Estimates for ideal, clean interfaces

surrogate r²SCAN+rVV10 gives BaMg2P2(0001) with a Mo2GaC(0001) overlayer (remark: this method failed a lab check: work of separation) an ideal work of separation (W_sep) of 2.22 J m⁻².